Output of a DFT surrogate for real and hypothetical materials (not simulated directly).

| Formula | Space group | Theory | Predicted bandgap energy [eV] |
|---|---|---|---|
| orthorhombic Pt3C | Pmma, No. 51 | ML-r²SCAN | 0.00 |